ML-DFT-r2SCAN predicts that TbTa$_3$Fe$_8$B$_2$Pb$_6$ (I4/mmm) (remark: 4f levels left out) has an estimated band gap of 0.00 eV.